{"compound": "amorphous Si71Ca29 oxynitride with 52% N", "method": "ML-r2SCAN+rVV10", "remark": "a learned potential made the glass", "formation energy relative to the pure elements [eV per atom]": -2.10}
{"compound": "Cu5Sn2", "space_group": "Cmcm", "method": "ML-PBEsol + SOC", "resistivity ρ at 300 K [μΩ-cm]": 8.3}